{"compound": "C16H12MnLi2O4", "space_group": "P-1", "method": "ML-HSE06 hybrid DFT", "estimated band gap [eV]": 3.64}
{"compound": "Ca₃Al₂O₆", "space_group": "I4/mmm", "method": "an ML model of an optimally tuned hybrid", "estimated band gap [eV]": 5.49}
{"compound": "C₇H₆ClNO₅", "space_group": "P1̄", "method": "ML-DD-RSH-CAM with spin-orbit coupling", "estimated band gap [eV]": 5.74}
{"compound": "Ga5Al3F22", "space_group": "P1", "method": "ML-HSE06 hybrid DFT", "estimated band gap [eV]": 5.92}